Estimated by a model fitted to DFT

formula & case & theory & migration barrier [eV] \\
\hline
3C-SiC & interstitial iron ($\mathrm{Fe_{i}}$) diffusion, q = +1 & ML-predicted DFT-HSE06 & 2.55 \\